Estimates from a network trained on simulations for real and hypothetical materials:

When Cs2VI5 (space group Fmm2) is calculated with ML-r²SCAN+U, the CBM effective mass is 13.0 m₀.
We ran ML-r2SCAN meta-GGA on the (112) surface of Sn11MoO24 (space group Pmmm) and found that its vacuum work function is 5.68 eV.
We ran ML-r²SCAN+rVV10 with HSE06 band edges on K(110) on ThO2(110) (fluorite structure) and found that its n-type barrier height is 1.78 eV.
We ran ML-r2SCAN meta-GGA on VCoSi on 3C-SiC(001) and found that its energy per unit interface area is 2.58 J/m2.
When amorphous S77Ti18Y5 oxynitride with 24% N is calculated with ML-r2SCAN meta-GGA (remark: a learned potential made the glass), the predicted band gap including tail states is 1.92 eV.
When Pm on the Ca site in Ca(SCN)₂ (calcium thiocyanate) (space group C2/c) is calculated with ML-r²SCAN with HSE06 band edges (remark: further charges may be stable; 4f levels left out), the ε(+/0) − E_v is 3.25 eV.
When Ca₅LuMg₆O₁₁N (space group P1̄) is calculated with ML-r2SCAN meta-GGA, the predicted electronic band gap is 3.08 eV.
When the Pd₃Sn–a-HfSiO₄ interface is calculated with ML-r2SCAN meta-GGA (remark: a learned potential made the glass), the rigid work of separation is 0.45 J/m2.